# Surrogate-model predictions (not simulated directly)

ML-HSE06 + spin-orbit coupling run on junction between CdTe and Hg0.25Cd0.625Mg0.125Te on GaSb(001) (remark: this method failed a lab check) finished: electron barrier from the first layer into the second = -0.22 eV
ML-HSE06 + spin-orbit coupling run on junction between In0.1875Ga0.8125P0.8125Sb0.1875 and In0.125Al0.125Ga0.75As on Ge(110) (remark: this method failed a lab check) finished: electron barrier from the first layer into the second = -0.28 eV
ML-HSE06 + spin-orbit coupling run on junction between GaAsSb (56.25% Sb) and Zn0.3125Cd0.6875S0.75Te0.25 on Al0.5625Ga0.4375As0.25Sb0.75(001) (remark: this method failed a lab check) finished: electron barrier from the first layer into the second = -0.09 eV
ML-HSE06 + spin-orbit coupling run on GaAs/In0.1875Ga0.8125As0.75Sb0.25 on GaAs(001) (remark: this method failed a lab check) finished: electron barrier from the first layer into the second = -0.12 eV
ML-HSE06 + spin-orbit coupling run on junction between GaAsSb (62.5% Sb) and Cd0.875Mg0.125S0.25Se0.75 on GaSb(001) (remark: this method failed a lab check) finished: electron barrier from the first layer into the second = -0.14 eV
ML-HSE06 + spin-orbit coupling run on junction between InGaAs (12.5% In) and In0.5625Al0.125Ga0.3125P on GaAs(001) (remark: this method failed a lab check) finished: electron barrier from the first layer into the second = 0.34 eV
ML-HSE06 + spin-orbit coupling run on junction between GaAs and Al0.625Ga0.375As0.625Sb0.375 on InP(001) (remark: this method failed a lab check) finished: electron barrier from the first layer into the second = 0.72 eV
ML-HSE06 + spin-orbit coupling run on junction between In0.75Ga0.25As0.875Sb0.125 and InP on InP(110) (remark: this method failed a lab check) finished: electron barrier from the first layer into the second = 0.34 eV